Approximate values: calculated results with some random noise added.

Evaluating the conduction-band offset (SrZrO3 minus La0.5Bi0.5InO3) for a Bi0.5La0.5InO3/SrZrO3 heterostructure on a (001) SrZrO3 substrate (remark: this method failed a lab check: barrier for electrons) with approximate dielectric-dependent hybrid+SOC gives about 0.8 eV.
Approximate HSE06+SOC predicts the conduction-band offset (Al0.4375Ga0.5625N minus Al0.6875Ga0.3125N) for a Ga0.3125Al0.6875N/Ga0.5625Al0.4375N heterostructure on a (0001) Al0.625Ga0.375N substrate to be about -0.4 eV.
In this work, the conduction-band offset (In0.125Al0.875As0.125Sb0.875 minus In0.875Ga0.125As0.875Sb0.125) for an In0.875Ga0.125As0.875Sb0.125/In0.125Al0.875As0.125Sb0.875 heterostructure on a (110) AlP0.125Sb0.875 substrate at the approximate HSE06+SOC level is 1.48 eV.
Evaluating the conduction-band offset (In0.375Ga0.625As0.3125Sb0.6875 minus GaSb) for GaSb/In0.375Ga0.625As0.3125Sb0.6875 on GaSb(110) with approximate HSE06+SOC gives about -0.43 eV.
The approximate HSE06+SOC data give the conduction-band offset (GaAs0.25P0.75 minus GaAs0.8125P0.1875) for a GaP0.1875As0.8125/GaP0.75As0.25 heterostructure on a (001) GaAs0.8125P0.1875 substrate as about -0.08 eV.
Within approximate dielectric-dependent hybrid+SOC, the conduction-band offset (KNb0.25Sb0.75O3 minus Ca0.5Pb0.5SnO3) for a Pb0.5Ca0.5SnO3/KSb0.75Nb0.25O3 heterostructure on a (001) PrScO3 substrate (remark: this method failed a lab check: barrier for electrons) comes to -1.26 eV.
The approximate dielectric-dependent hybrid+SOC data give the conduction-band offset (LaAl0.25Sc0.75O3 minus Ba0.5Pb0.5TiO3) for a Pb0.5Ba0.5TiO3/LaSc0.75Al0.25O3 heterostructure on a (001) LaAl0.25Sc0.75O3 substrate (remark: this method failed a lab check: barrier for electrons) as 2.62 eV.
In the approximate dielectric-dependent hybrid+SOC description of BaZr0.25Ti0.75O3/PbHfO3 on NdScO3(001) (remark: this method failed a lab check: barrier for electrons), the conduction-band offset (PbHfO3 minus BaZr0.25Ti0.75O3) is 0.43 eV.
